| formula | space group | theory | result |
|---|---|---|---|
| C18H10Mg2ZnO14 | P-1 | ML-r2SCAN+rVV10 and HSE06 | max. polar LO freq. 3486 1/cm |
| tetragonal BaCuTeF | P4/mmm, No. 123 | ML-r2SCAN+rVV10 | net magnetic moment μ 0.00 μ_B/atom |
| Ta3In2BiAu31 | P21/m | ML-r²SCAN | reflectance at 550 nm 62 % |
| triclinic C14H20Cl4N2O4U | P-1, No. 2 | ML-r2SCAN+SOC | spin splitting of the conduction band 0 meV |
| tetragonal CaAuIn6 | P4/mmm, No. 123 | ML-r²SCAN | interband ε_2 at 1.25 eV 37 |
| triclinic C19H13NGe | P-1, No. 2 | ML-r2SCAN+rVV10 shifted to the HSE06 gap | V_d 16 |
| C6H14MgSr8O14 | P-1 | ML-HSE06 | predicted band gap in the presence of spin-orbit coupling 6.1 eV |
| cubic V6FeAu | Pm-3, No. 200 | ML-r²SCAN | resistivity–mean free path product (ρλ) 17 ×10⁻¹⁶ Ω m² |
| trigonal Y8Si3GeSb4 | P3m1, No. 156 | ML-r2SCAN+rVV10 | interband ε_2 at 3 eV 11 |
| rhombohedral Al2O3(01-12) with a BaSiN2(010) overlayer, lattice match 3 | - | ML-r2SCAN+rVV10 with HSE06 band edges | E_c(BaSiN2) - E_c(Al2O3) -0.4 eV |
| monoclinic Ag2CdSiSeS3 | Cm, No. 8 | ML-DD-r2SCANH with spin-orbit coupling | DD-r2SCANH minimum direct gap minus fundamental gap 0.14 eV |
| Ag7Pt2Au2 | Imm2 | ML-r²SCAN | atomisation energy per atom 3.5 eV atom⁻¹ |